Surrogate-model predictions

{"compound": "cubic SrMg(110)/tetragonal Zr3Te(110)", "method": "surrogate r2SCAN+rVV10", "ideal work of separation [J/m²]": 1.9}
{"compound": "hexagonal Ni3N(0001)/trigonal Ag2BaS2(0001)", "method": "surrogate r2SCAN+rVV10", "remark": "this method failed a lab check: work of separation", "ideal work of separation [J/m²]": 1.6}
{"compound": "α-Ga(111)/rhombohedral Sr2NBr(10-14)", "method": "surrogate r2SCAN+rVV10", "remark": "this method failed a lab check: work of separation", "ideal work of separation [J/m²]": 1.3}
{"compound": "tetragonal Sn(100)/cubic Rb2Se(110)", "method": "surrogate r2SCAN+rVV10", "remark": "this method failed a lab check: work of separation", "ideal work of separation [J/m²]": 0.5}
{"compound": "L21 Co2FeAl(100)/tetragonal Ba2OTe(001)", "method": "surrogate r2SCAN+rVV10", "remark": "this method failed a lab check: work of separation", "ideal work of separation [J/m²]": 1}
{"compound": "trigonal HfTe2(0001)/trigonal La2O2Se(0001)", "method": "surrogate r2SCAN+rVV10", "remark": "this method failed a lab check: work of separation", "ideal work of separation [J/m²]": 0.5}
{"compound": "hcp Tl(10-11)/cubic CdTe(100)", "method": "surrogate r2SCAN+rVV10", "remark": "this method failed a lab check: work of separation", "ideal work of separation [J/m²]": 0.5}
{"compound": "η′-Cu6Sn5(100)/bcc Ta(110)", "method": "surrogate r2SCAN+rVV10", "ideal work of separation [J/m²]": 3.2}
{"compound": "P4/mmm MnPt(110) on P4/mmm MnPd(110)", "method": "surrogate r2SCAN+rVV10", "ideal work of separation [J/m²]": 4}
{"compound": "rhombohedral LiPb(11-20)/α-CdP2(100)", "method": "surrogate r2SCAN+rVV10", "remark": "this method failed a lab check: work of separation", "ideal work of separation [J/m²]": 0.9}
{"compound": "Cmcm ScGe(111) on Pm-3m Cu3Au(100)", "method": "surrogate r2SCAN+rVV10", "ideal work of separation [J/m²]": 2.7}
{"compound": "C15 ZrW2(100)/C49 ZrSi2(010)", "method": "surrogate r2SCAN+rVV10", "ideal work of separation [J/m²]": 5.3}